Surrogate-model predictions

With ML-r2SCAN+rVV10, we obtain for B20 PdGa(100) on top of hexagonal TaB₂(101̄2) an ideal work of separation of 2.9 J m-2. With ML-r2SCAN+rVV10, we obtain for bcc V(100) on top of hexagonal NbAu₂(101̄1) an ideal work of separation of 3.7 J m-2. With ML-r2SCAN+rVV10, we obtain for hexagonal Ta₂GaC(0001) on top of hexagonal AlN(0001)A (remark: this method failed a lab check: work of separation) an ideal work of separation of 4.5 J m-2. Calculations on cubic ZrO₂(111) on top of rhombohedral LaAlO₃(0001) with ML-r2SCAN+rVV10 yield an ideal work of separation of 1 J m-2. With ML-r2SCAN+rVV10, we obtain for R-3c LaCuO3(10-14) on Fd-3m Ge(110) (remark: this method failed a lab check: work of separation) an ideal work of separation of 3 J m-2. With ML-r2SCAN+rVV10, we obtain for hexagonal Nb₃S₄(101̄0) on top of cubic CoSi₂(111) an ideal work of separation of 1.9 J m-2. Calculations on rhombohedral ZrCl₂(0001) on top of orthorhombic Ca₂SnO₄(010) with ML-r2SCAN+rVV10 yield an ideal work of separation of 0.4 J m-2. Calculations on cubic KCl(110) on top of cubic MgSe₂(100) with ML-r2SCAN+rVV10 yield an ideal work of separation of 0.3 J m-2. Calculations on hexagonal ScTe(101̄0) on top of orthorhombic Fe₃Al₂Si₄(001) with ML-r2SCAN+rVV10 yield an ideal work of separation of 1.3 J m-2. With ML-r2SCAN+rVV10, we obtain for P4/nmm TaMoN(001) on I4/mmm Sr2TiO4(001) (remark: this method failed a lab check: work of separation) an ideal work of separation of 1 J m-2. With ML-r2SCAN+rVV10, we obtain for fcc Cu(111) on top of rhombohedral RbLuSe₂(101̄4) (remark: this method failed a lab check: work of separation) an ideal work of separation of 0.9 J m-2. Calculations on hexagonal Co(101̄1) on top of tetragonal CdSnAs₂(110) with ML-r2SCAN+rVV10 (remark: this method failed a lab check: work of separation) yield an ideal work of separation of 2.1 J m-2. With ML-r2SCAN+rVV10, we obtain for fcc Pb(100) on top of perovskite Ti₃AlN(110) an ideal work of separation of 2.6 J m-2. With ML-r2SCAN+rVV10, we obtain for orthorhombic PdSe₂(001) on top of PbFCl-type LaSF(001) an ideal work of separation of 0.6 J m-2. Calculations on the ZrC(110)/Ga(010) interface with ML-r2SCAN+rVV10 (remark: this method has passed no lab check, and failed one on pairs that react) yield an ideal work of separation of 3.4 J m-2. Calculations on cubic FeRh(100) on top of trigonal Te(101̄0) with ML-r2SCAN+rVV10 (remark: this method failed a lab check: work of separation) yield an ideal work of separation of 2.6 J m-2.